# Surrogate-model predictions for known or invented materials (not calculations)

We ran ML-r2SCAN meta-GGA on a dilute Cu solute in Pd in I-43m and found that its impurity solution energy relative to its pure element is -0.18 eV. We ran ML-r2SCAN+rVV10 on amorphous Co43Nb32Ga19Si6 oxide (remark: a learned potential made the glass) and found that its Young's modulus (Y) is 83 GPa. When Sb on Te's site in Cu10Te4S13 in Cm is calculated with ML-DD-RSH-CAM (remark: further charges may be stable), the acceptor ionization energy (1-/0) is 0.35 eV. When Al0.0625Ga0.9375As0.3125P0.6875/Al0.9375Ga0.0625As0.9375P0.0625 on GaP(001) is calculated with ML-HSE06 + SOC (remark: this method failed a lab check), the conduction-band edge of the second layer above that of the first layer is -0.47 eV. When glassy Si23.8Y9.1Al6.7O38.7N21.7 is calculated with ML-HSE06 hybrid DFT (remark: a learned potential made the glass), the predicted Eg including tail states is 4.49 eV. We ran ML-r2SCAN+rVV10 on Ca3LaTe6Y2 in C2/m and found that its modulus of rigidity is 28.9 GPa. When BrLa3NiO2RuSb in P4/nmm is calculated with ML-r2SCAN+rVV10, the modulus of rigidity is 35.3 GPa. When the (11-1) face of Ge2S6Si in C2/c is calculated with ML-r2SCAN+rVV10, the E_surf is 0.39 J/m². When NaO2V in Cmc2_1 is calculated with ML-r2SCAN+U, the modulus of rigidity is 65 GPa. When the (001) face of NiO10Po2V2 in P-1 (from the bulk band edges) is calculated with ML-HSE06 hybrid DFT, the IP is 7.30 eV. When Sr2InO3Cl in P4/nmm is calculated with ML-r2SCAN+rVV10, the electron effective mass is 0.40 m_e. We ran ML-r2SCAN meta-GGA on AlGaSr in P-6m2 and found that its average linear thermal expansion coefficient at room temperature is 14.6 ppm/°C. We ran ML-r2SCAN with HSE06 band edges on the ScRe2/InGaP2 (001) interface (remark: this method failed a lab check) and found that its Schottky barrier height for electrons is 0.60 eV. When the (103) face of As4BeGe2Mg in I-4 is calculated with ML-RPBE, the DFT (RPBE) adsorption energy for H* is -0.01 eV. When the (101) face of Ga3Hf in I4/mmm is calculated with ML-r2SCAN meta-GGA, the workfunction is 4.43 eV. We ran ML-r2SCAN+rVV10 on C17H18O in Cm and found that its electron effective mass is 6.0 m_e.